Machine-learning estimates for real and hypothetical materials

When bilayer AgClTe is calculated with ML-r2SCAN+rVV10 (remark: this method failed a lab check), the work of separation is 0.373 J/m².
We ran ML-r2SCAN+rVV10 on bilayer PdCl2O6 (remark: this method failed a lab check) and found that its work of separation is 0.300 J/m².
When 2L-NbNi2Se3 is calculated with ML-r2SCAN+rVV10 (remark: this method failed a lab check), the work of separation is 0.350 J/m².
We ran ML-r2SCAN+rVV10 on 2L-CoPS3 (remark: this method failed a lab check) and found that its work of separation is 0.294 J/m².
When bilayer Fe2GeI2 is calculated with ML-r2SCAN+rVV10 (remark: this method failed a lab check), the work of separation is 0.287 J/m².
When 2L-LuAsS4 is calculated with ML-r2SCAN+rVV10 (remark: this method failed a lab check), the work of separation is 0.239 J/m².
When bilayer SiTe2 is calculated with ML-r2SCAN+rVV10 (remark: this method failed a lab check), the work of separation is 0.296 J/m².
We ran ML-r2SCAN+rVV10 on bilayer TaCoTe3 (remark: this method failed a lab check) and found that its work of separation is 0.339 J/m².
When 2L-TiGeTe4 is calculated with ML-r2SCAN+rVV10 (remark: this method failed a lab check), the work of separation is 0.352 J/m².
We ran ML-r2SCAN+rVV10 on 2L-PBr3 (remark: this method failed a lab check) and found that its work of separation is 0.178 J/m².
We ran ML-r2SCAN+rVV10 on 2L-HfGeSe (remark: this method failed a lab check) and found that its work of separation is 0.443 J/m².
When bilayer NiPS3 is calculated with ML-r2SCAN+rVV10 (remark: this method failed a lab check), the work of separation is 0.276 J/m².
When 2L-V2RhS2 is calculated with ML-r2SCAN+rVV10 (remark: this method failed a lab check), the work of separation is 0.443 J/m².
We ran ML-r2SCAN+rVV10 on bilayer YOCl (remark: this method failed a lab check) and found that its work of separation is 0.266 J/m².
We ran ML-r2SCAN+rVV10 on 2L-Cr2Te5 (remark: this method failed a lab check) and found that its work of separation is 0.463 J/m².
When 2L-LuTe3 is calculated with ML-r2SCAN+rVV10 (remark: this method failed a lab check), the work of separation is 0.391 J/m².
We ran ML-r2SCAN+rVV10 on bilayer HfS5 (remark: this method failed a lab check) and found that its work of separation is 0.278 J/m².
We ran ML-r2SCAN+rVV10 on bilayer TaNi2Te2 (remark: this method failed a lab check) and found that its work of separation is 0.371 J/m².
When 2L-Nb2CoSe6 is calculated with ML-r2SCAN+rVV10 (remark: this method failed a lab check), the work of separation is 0.360 J/m².
When 2L-V2Se is calculated with ML-r2SCAN+rVV10 (remark: this method failed a lab check), the work of separation is 0.489 J/m².
We ran ML-r2SCAN+rVV10 on 2L-SiP2Se6 (remark: this method failed a lab check) and found that its work of separation is 0.267 J/m².
When bilayer Cu2Cl(OTl)3 is calculated with ML-r2SCAN+rVV10 (remark: this method failed a lab check), the work of separation is 0.366 J/m².
We ran ML-r2SCAN+rVV10 on 2L-CuTe2 (remark: this method failed a lab check) and found that its work of separation is 0.491 J/m².
We ran ML-r2SCAN+rVV10 on bilayer MnSb2S4 (remark: this method failed a lab check) and found that its work of separation is 0.329 J/m².